{"formula": "monoclinic ordered Cs₀.₅KNa₁.₅AlTe₂S", "sg": "P2₁", "xc": "ML-HSE06 hybrid DFT", "estimated band gap [eV]": 3.22}
{"formula": "monoclinic Al(TeO₃)(OH)", "sg": "C2/c", "xc": "ML-HSE06 hybrid DFT", "estimated band gap [eV]": 4.90}
{"formula": "FePSeS2", "sg": "P-1", "xc": "ML-HSE06 hybrid DFT", "estimated band gap [eV]": 2.01}
{"formula": "orthorhombic Rb₅PS₄F₂", "sg": "Pnma", "xc": "ML-HSE06 hybrid DFT", "estimated band gap [eV]": 3.80}